In place of calculations or measurements, all entries below give a machine-learned model's estimate of what the named method would yield. Some random noise has been added.

Surrogate DFT-r2SCAN relaxed work of adhesion for Pt (111) deposited over S at an areal density of 2.8 nm^-2 on rutile-type GeO2 (110) (remark: not checked against measurements): 0.38 J m⁻².
Q: What is the surrogate DFT-HSE06 incremental interstitial binding energy for interstitial Al added to a complex of one vacancy and two Ge on adjoining lattice sites in Si (remark: all defects neutral)? A: 5.7 eV.
The predicted energy of segregation (dopant at the optimal interface site minus dopant in the semiconductor) for Cr on SiGe (110) with the F interstitial at the interface (remark: an idealized interface), using surrogate DFT-r2SCAN, is -1.5 eV.
The work of separation (relaxed separated slabs minus the joined interface, per unit area, with the impurity on its preferred side) obtained with surrogate r²SCAN+rVV10 for CoAl (110)/tungsten carbide-type TaN (10-10) with Si impurities at 4.0e14 cm⁻² between film and substrate (remark: this method has passed no lab check, and failed one on pairs that react) is about 1.1 J m⁻².
For the pair binding energy for neutral pair from neutral constituents (positive if bound) of the complex formed by chromium replacing beryllium and selenium replacing oxygen in bromellite (beryllium oxide), surrogate DFT-HSE06 yields 0.7 eV.
[surrogate DFT-r2SCAN] The interfacial segregation energy (energy at the preferred interface site, taking the semiconductor interior as zero) for substitutional Mg sitting between the TiPt3 film and the Si (100) surface (remark: an idealized interface) is about -1.55 eV.
The short answer is that the surrogate DFT-r2SCAN segregation energy (final minus initial energy as the dopant leaves the semiconductor interior for the best interface site) for a single N atom replacing Si located at the Si (111)/VRh3 boundary (remark: an idealized interface) is -2.4 eV.
With exchange and correlation described by surrogate DFT-HSE06, the association energy for neutral defects (positive means attraction) for a C atom occupying a P lattice site complexed with a Mn atom occupying a Ga lattice site (C_P–Mn_Ga) in 3C-gallium monophosphide is 0.5 eV.
This section concerns an interface between Re and Ge (110) containing one Al atom in place of a host Ge atom (remark: an idealized interface), whose minimum segregation energy (interface minus semiconductor interior, at the most favourable site) in surrogate DFT-r2SCAN is about -0.9 eV.
Surrogate DFT-r2SCAN predicts the segregation energy per atom (most stable interface position minus a position inside the semiconductor) for an interface between Mg2La and Si (111) containing an extra O atom between lattice sites (remark: an idealized interface) to be -1.8 eV.
For a system consisting of an As–Pd defect pair (As_Be–Pd_Be) in wurtzite BeO (P6₃mc), the surrogate DFT-HSE06 association energy (energy released on pairing) for neutral defects is 3.33 eV.
The binding energy of the complex for neutral pair from neutral constituents (positive if bound) for Bi on Y's site next to Ti on Y's site in cubic Y2O3 (Ia-3), according to surrogate DFT-HSE06, is 1.0 eV.
The surrogate r²SCAN+rVV10 interfacial work of separation (both surfaces relaxed, impurity retained by the one that binds it more strongly) for a layer of Pt (111) on a substrate of VN (001) with 11.9 atoms/nm² of N sandwiched between them (remark: this method has passed no lab check, and failed one on pairs that react) is 0.97 J m⁻².
Our surrogate DFT-r2SCAN estimate of the bulk-to-interface segregation energy for interstitial Ta at the ScPd2Ga/Si (100) interface (remark: an idealized interface) is -1.4 eV.
Surrogate DFT-r2SCAN | a single Li interstitial at the Si (100) face beneath a layer of amorphous Al0.6Ti0.4O1.7 (remark: an idealized interface; a learned potential made the glass) | bulk-to-interface transfer energy (dopant energy at the best interface site minus that in the semiconductor) | -2.6 eV
Based on surrogate DFT-HSE06, the pairing energy (neutral pair from neutral constituents, positive means attraction) for a complex of the O vacancy and Mo in an interstitial position in tetragonal strontium titanium trioxide (I4/mcm) is estimated at 1.7 eV.
For the interface segregation energy (referenced to the dopant inside the semiconductor, negative if the best interface site attracts it) of a single As atom replacing Si at the Si (110) face beneath a layer of Ni3Ge (remark: an idealized interface), surrogate DFT-r2SCAN yields -0.6 eV.
With the surrogate DFT-HSE06 functional, the binding energy E_b (positive means attraction) for neutral defects for interstitial Cu next to interstitial W in CaF2 (Fm-3m) works out to -0.8 eV.
